Task: estimate the ML-r2SCAN+rVV10 with HSE06 band edges result for Tl(0001) on SrF2(111) (fluorite structure).
Answer: electron barrier 3.02 eV

Task: estimate the ML-r2SCAN+rVV10 result for amorphous gallium-germanium-selenium (34 at.% Ga, 33 at.% Ge and 33 at.% Se) (remark: a learned potential made the glass).
Answer: Young's modulus 62 GPa

Q: What does an ML model of a learned potential give for amorphous antimony-tellurium-selenium (33 at.% Sb, 59 at.% Te and 8 at.% Se)?
A: The density is 5.95 g/cm³.

Task: estimate the ML-DFT-HSE06 result for BiCaO3 [P42/n].
Answer: estimated band gap 1.52 eV

Q: What does ML-r2SCAN+rVV10 give for Na2PRb [Pmmn]?
A: The mean electron effective mass is 0.164 m_e.

Q: What does ML-DFT-HSE06 give for H3Hf3LiMnO6 [P213]?
A: The electronic permittivity is 4.15.

Task: estimate the ML-r2SCAN+rVV10 with HSE06 band edges result for 1L-WSe2/1T-TaS2 (remark: this method failed a lab check).
Answer: electron barrier 1.54 eV

Task: estimate the ML-r2SCAN+rVV10 result for GeRb2SeTe2 [P-1].
Answer: estimated band gap 1.37 eV

Task: estimate the ML-DFT-HSE06 result for the (110) surface of Sr2Mg2As2O [I4/mmm] (from the bulk band edges).
Answer: ionization energy 3.67 eV

Q: What does ML-r2SCAN+rVV10 give for H3INNa [P21/m]?
A: The mean electron effective mass is 0.36 m_e.

Task: estimate the ML-r2SCAN with HSE06 band edges result for La at the Ba position in Ba2Ge [Pnma] (remark: further charges may be stable).
Answer: transition level above valence band (+1/0) 0.32 eV

Q: What does ML-DFT-r2SCAN give for NaReS4 [I41/a]?
A: The mean electron effective mass is 1.29 m_e.

Q: What does an ML model of a dielectric-dependent hybrid + spin-orbit coupling give for a NaSb0.75Ta0.25O3/KNbO3 heterostructure on LaSc0.5In0.5O3(001) (remark: this method failed a lab check)?
A: The hole barrier from the first layer into the second is -0.49 eV.

Q: What does ML-RPBE give for a (001) slab of Al2Au15In2Si [Pm]?
A: The adsorption energy of H by RPBE is 0.14 eV.

Q: What does ML-DFT-HSE06 give for W at the Ta position in O5Ta2 [Cm] (remark: further charges may be stable)?
A: The transition level above valence band (0/-1) is 4.40 eV.

Q: What does ML-DFT-HSE06 give for AgBa2NPt [P4/mmm]?
A: The estimated band gap is 0.00 eV.